Machine-learning estimates, not calculations

WSe₂ (0001)/AlGa₃N₄ (010) [wurtzite (11-20)] interface / ML-r²SCAN+rVV10 / ideal work of separation (W_sep) 0.4 J/m²
Pm-3m TbMg(100) on I4/mmm TiAl3(101) / ML-r²SCAN+rVV10 / ideal work of separation (W_sep) 2.73 J/m²
YIr₂ (110)/NiSb₂ (010) interface / ML-r²SCAN+rVV10 / ideal work of separation (W_sep) 2.86 J/m²
I41md NbAs(001) on P21/m Pt6Si5(001) / ML-r²SCAN+rVV10 / ideal work of separation (W_sep) 4.13 J/m²
Sb (0001)/Si-terminated V₃Si (111) / ML-r²SCAN+rVV10 (remark: this method has passed no lab check, and failed one on pairs that react) / separation work 1.52 J/m²
Fd-3m LaRh2(110) on Cmcm BaPd(010) / ML-r²SCAN+rVV10 / ideal work of separation (W_sep) 1.73 J/m²
RbTbSe₂ (0001)/CaMg₂Sb₂ (0001) interface / ML-r²SCAN+rVV10 / ideal work of separation (W_sep) 0.25 J/m²
Fm-3m Ag(100) on R-3m Sr2NI(10-14) / ML-r²SCAN+rVV10 (remark: this method failed a lab check: work of separation) / ideal work of separation (W_sep) 0.82 J/m²